Output of a DFT surrogate for known or invented materials

(In0.67Al0.22Ga0.11)2O3 glass | ML-r²SCAN+rVV10 (remark: a learned potential made the glass) | energy of formation -2.1 eV per atom
indium-niobium-antimony-selenium glass (23 at.% In, 18 at.% Nb, 30 at.% Sb and 29 at.% Se) | ML-r²SCAN+rVV10 (remark: a learned potential made the glass) | energy of formation -0.3 eV per atom